Estimated by a model fitted to DFT

trigonal CaI2 (0001) grown on rhombohedral CdCl2 (0001) by estimated r2SCAN+rVV10 -> W_sep 0.15 J/m^2
Pm-3m YZn(110) on Fd-3m MgCu2(111) by estimated r2SCAN+rVV10 -> W_sep 2.89 J/m^2
B2 ErMg (111) grown on cubic ScB12 (111) by estimated r2SCAN+rVV10 -> W_sep 4.76 J/m^2
hexagonal AlB2 (10-12) grown on cubic Fe (110) by estimated r2SCAN+rVV10 -> W_sep 4.19 J/m^2